Estimated by a model fitted to DFT

{"compound": "wurtzite BeO", "system": "interstitial sodium beside interstitial cobalt", "method": "ML-HSE06", "remark": "shallow levels aren't counted", "transition level above valence band (+3/+2) [eV]": 3.08}
{"compound": "SiGe, ordered as zinc blende (the real alloy is random)", "system": "zinc substituting for silicon beside carbon on the germanium site", "method": "ML-predicted HSE06", "remark": "shallow levels aren't counted", "ε(-1/-2) − E_V [eV]": 0.38}
{"compound": "bixbyite In2O3", "system": "single O interstitial in the first coordination shell of C occupying one In site", "method": "ML-HSE06", "remark": "shallow levels aren't counted", "transition level for +1/-1 relative to the VBM [eV]": 2.05}
{"compound": "low quartz (SiO2)", "system": "one Ag atom in place of a host Si atom paired with substitutional Ag on the Si site at nearest-neighbour distance", "method": "ML-HSE06", "remark": "shallow levels aren't counted", "(-5/-6) level measured from the valence band maximum [eV]": 5.29}
{"compound": "HfO2", "space_group": "Pca21", "system": "extra, interstitial K atom beside B at a Hf site", "method": "ML-HSE06", "remark": "shallow levels aren't counted", "location of ε(+2/+1) above the valence band edge [eV]": 0.69}
{"compound": "wurtzite AlN", "system": "Ge on Al's site next to Mn on Al's site", "method": "ML-predicted HSE06", "remark": "shallow levels aren't counted", "ε(+3/+2) − E_V [eV]": 0.08}
{"compound": "anatase TiO2", "space_group": "I41/amd", "system": "complex of a single Ca atom replacing Ti and one Na atom in an interstitial position at nearest-neighbour separation", "method": "ML-HSE06", "remark": "shallow levels aren't counted", "ε(+2/+1) − E_V [eV]": 0.68}
{"compound": "rutile SnO2", "system": "vacancy of Sn next to interstitial C", "method": "estimated HSE06", "remark": "shallow levels aren't counted", "thermodynamic charge transition level (0/-1) from the valence band [eV]": 2}
{"compound": "Hf0.5Zr0.5O2 in hafnia's polar orthorhombic form, with Hf and Zr in alternate (001) planes", "system": "interstitial H and a single Fe interstitial on neighbouring sites", "method": "ML-HSE06", "remark": "shallow levels aren't counted", "ε(+5/+4) − E_V [eV]": 0.89}
{"compound": "α-Al2O3", "system": "first-neighbour pair formed by Sb at a site normally held by Al and Fe at a site normally held by Al", "method": "ML-predicted HSE06", "remark": "shallow levels aren't counted", "ε(-3/-4) referenced to the valence band edge [eV]": 7.86}
{"compound": "hafnon, HfSiO4", "system": "Re at a site normally held by Si as a nearest neighbour of one H atom in an interstitial position", "method": "surrogate HSE06", "remark": "shallow levels aren't counted", "location of ε(-3/-4) above the valence band edge [eV]": 7.05}
{"compound": "bixbyite Y2O3", "system": "C_O-V_Y complex", "method": "ML-estimated HSE06", "remark": "shallow levels aren't counted", "(-4/-5) level measured from the valence band maximum [eV]": 4.93}
{"compound": "4H-SiC", "system": "Sn occupying one Si site as a nearest neighbour of the O-on-C substitution", "method": "surrogate HSE06", "remark": "shallow levels aren't counted", "E(+1/0) − E_VBM [eV]": 1.96}
{"compound": "monoclinic ZrO2", "system": "B_Zr-La_Zr pair", "method": "ML-estimated HSE06", "remark": "shallow levels aren't counted", "ε(-1/-2) − E_V [eV]": 1.54}
{"compound": "β-Ga2O3", "system": "Al_Ga-W_Ga complex", "method": "surrogate HSE06", "remark": "shallow levels aren't counted", "+3/+2 thermodynamic level (from VBM) [eV]": 1.79}
{"compound": "α-GaN", "system": "one Ga atom in an interstitial position and the Li_i defect on neighbouring sites", "method": "ML-predicted HSE06", "remark": "shallow levels aren't counted", "+4/+2 charge-state transition energy above the VBM [eV]": 1.54}